Surrogate-model predictions

compound	symmetry	case	functional	migration barrier [eV]
3C-carborundum	-	diffusion of carbon-site scandium via carbon vacancies, -2 charge state	ML-estimated HSE06	4.48
zinc-blende gallium(III) antimonide	-	boron hopping between interstitial positions, -1 charge state	estimated r2SCAN	0.7
rutile titanium(IV) oxide	-	iron hopping between interstitial positions, +4 charge state	surrogate r2SCAN	1.41
zinc-blende indium monophosphide	-	tungsten hopping between interstitial positions, +4 charge state	estimated r2SCAN	1.98
fluorite-type nickel disilicide	-	diffusion of silicon-site indium via silicon vacancies	ML-r2SCAN	2
rhombohedral yttrium oxide fluoride	-	nitrogen hopping between interstitial positions, +3 charge state	ML-HSE06	1.26
tetragonal zirconium(IV) oxide	-	manganese hopping between interstitial positions, +2 charge state	surrogate r2SCAN	2.12
hexagonal lanthanum sesquioxide	-	diffusion of lanthanum-site carbon via lanthanum vacancies, -2 charge state	estimated r2SCAN	2.02
zinc-blende ZnS	-	vanadium hopping between interstitial positions, +2 charge state	estimated r2SCAN	1.25
diamond-cubic elemental silicon	-	bismuth hopping between interstitial positions, neutral	surrogate HSE06	1.25
β-gallium sesquioxide	-	chromium hopping between interstitial positions, +4 charge state	ML-estimated r2SCAN	1.19
SnO	P4/nmm	S migration by the vacancy mechanism, tetragonal, on O's site, paired with a vacancy of O, charge 0	ML-predicted r2SCAN	2.11
bulk 2H-tungsten(IV) selenide	-	tin hopping between interstitial positions, neutral	ML-HSE06	1.06
zinc-blende boron monoarsenide	-	diffusion of boron-site manganese via boron vacancies, -3 charge state	estimated r2SCAN	3.57
zinc-blende gallium monophosphide	-	calcium hopping between interstitial positions, +2 charge state	ML-estimated r2SCAN	1.45
ordered crystalline indium gallium zinc oxide	-	arsenic hopping between interstitial positions, +5 charge state	surrogate r2SCAN	1.97
HfO2	P21/c	As migration by the interstitial mechanism, monoclinic, charge +5	ML-predicted r2SCAN	2.81
orthorhombic disilicon dinitride oxide	-	manganese hopping between interstitial positions, +3 charge state	ML-HSE06	0.57
rock-salt magnesium monoxide	-	selenium hopping between interstitial positions, neutral	estimated HSE06	1.25
fluorite-type calcium difluoride	-	antimony hopping between interstitial positions, +1 charge state	ML-r2SCAN	1.18
zinc-blende ZnTe	-	diffusion of zinc-site tungsten via zinc vacancies, -2 charge state	estimated HSE06	1.76
AlN	P63mc	Mn migration by the vacancy mechanism, wurtzite, on Al's site, paired with a vacancy of Al, charge -2	estimated HSE06	2.61
Al2O3	R-3c	Cu migration by the vacancy mechanism, corundum, on Al's site, paired with a vacancy of Al, charge -4	surrogate r2SCAN	2.3
rutile tin(IV) oxide	-	diffusion of tin-site carbon via tin vacancies, -4 charge state	surrogate r2SCAN	2.34
bcc columbium	-	diffusion of niobium-site cadmium via niobium vacancies	surrogate r2SCAN	1.1
bixbyite yttrium sesquioxide	-	boron hopping between interstitial positions, -1 charge state	surrogate r2SCAN	1.79
CdTe	F-43m	S migration by the interstitial mechanism, zinc-blende, charge +1	ML-HSE06	0.68
bulk 2H-tungsten(IV) sulfide	-	chromium hopping between interstitial positions, +1 charge state	estimated r2SCAN	1.01